Estimates, from a fitted model

Table. ML-estimated energy gap [eV].
CsTe₀.₀₅PbC₀.₉₅O₃F = 4.02
La₃LiGeSe₇ = 2.10
Ba₀.₂Cu₀.₈Zn₂As₂ = 0.65
Sr₄Ba₂S₉ = 2.64
Bi₀.₈Sb₁.₂Te₃ = 0.15
GaV₄S₇.₆₈O₀.₃₂ = 0.30
TlAg₀.₂Li₀.₈Te = 0.84
Ho0.8Dy0.2V2BiO8 = 2.69